Approximate values: calculated results with some random noise added.

Q: What is the approximate HSE06 (VASP, unrelaxed) n-SBH change for Se replacing Ge in layer 1 at an amorphous Ti0.33(Si,Ge)0.67 contact to Si0.5Ge0.5 (sample 2, site 3, nearest neighbours: 1 Ti, 2 Ge, 1 Si)? A: -0.78 eV.
The value we adopt for the approximate r2SCAN+rVV10 with HSE06 band edges conduction band step from phosphorene to MoSe2 of the MoSe2/phosphorene vdW heterojunction is about -0.2 eV.
The approximate HSE06 data give the pairing energy for neutral pair from neutral constituents (positive means attraction) for the C_{i}–In_{Si} pair in diamond cubic Si (No. 227) as about 0.9 eV.
For diffusion of Al-site B via Al vacancies in hexagonal AlN (No. 186, wurtzite, 3- charge state), the highest saddle-point energy for solute jumps at the approximate HSE06 level of theory is 1.0 eV.
Based on approximate r²SCAN, the upper bound on the 3D migration barrier for As diffusing interstitially in hexagonal WSe2 (No. 194, bulk 2H, neutral charge state, unpaired electrons: 1) is estimated at about 2.71 eV.
Approximate HSE06 | N in place of As or P at the interface of In0.5Al0.5As on InP(001) (1.43×10¹⁴ per cm²) | ΔE (substituting for P in bulk InP, relative to the main interface site) | 0.29 eV
The approximate r2SCAN+rVV10 with HSE06 band edges prediction for the conduction band step from WTeSe to Mo0.75W0.25Te2 of the MoxW1−xTe2 (x = 0.75)/WTeSe vdW heterojunction is about 0.43 eV.
Next is P-3m1 Ta2C(0001) on Pm-3m Cu3Au(111), where approximate r2SCAN+rVV10 puts the work of separation (WoS) at 4.01 J m⁻².
The approximate r2SCAN with HSE06 band edges functional places the E_F − E_v at the interface for an Y3Si5 contact on ZnO(0001) (remark: this method failed its lab check) at 2.68 eV.
What does approximate r²SCAN give for the segregation energy normalized by the number of defects of a (10-14) grain boundary in Ru with its tight atom taken out? about -2.49 eV.
Modelling an InGaZnO4(11-20) [R3m]/Pb2ZrTiO6(110) [I4mm] [perovskite (100)] stack with approximate r2SCAN+rVV10 with HSE06 band edges, one finds that the valence band step from Pb2ZrTiO6 to InGaZnO4 is -1.0 eV.
In approximate r²SCAN, the diffusion barrier in the (0 1 0) plane (upper limit) associated with Co diffusing interstitially in orthorhombic HfO2 (No. 29, polar orthorhombic, neutral charge state, unpaired electrons: 1) is 2.18 eV.
